Surrogate-model predictions

According to ML-r²SCAN+rVV10, the Ru5Si3(100)/PbBr2(001) interface (remark: this method failed a lab check: work of separation) has a work of separation W_sep of 1.1 J m-2.
At the ML-r²SCAN+rVV10 level, the CrB4(100)/PtSi(100) interface shows a work of separation W_sep of 3.7 J m-2.
According to ML-r²SCAN+rVV10, P42/mnm MoO2(001) on Pm-3m CsAu(110) (remark: this method failed a lab check: work of separation) has a work of separation W_sep of 0.9 J m-2.
At the ML-r²SCAN+rVV10 level, the BiOCl(001)/La2O2S(01-11) interface shows a work of separation W_sep of 0.4 J m-2.
According to ML-r²SCAN+rVV10, the hexagonal C(0001)/CaCN2(01-12) interface (remark: this method failed a lab check: work of separation) has a work of separation W_sep of 0.3 J m-2.
According to ML-r²SCAN+rVV10, the V-ended VB2(0001)–Al3Sc(111) interface (remark: this method has passed no lab check, and failed one on pairs that react) has a work of separation W_sep of 4.1 J m-2.
At the ML-r²SCAN+rVV10 level, the SiC(111)A (F-43m)/RuAs2(001) interface shows a work of separation W_sep of 3.2 J m-2.
According to ML-r²SCAN+rVV10, the ZrB12(110)/TaRu(101) interface has a work of separation W_sep of 4.8 J m-2.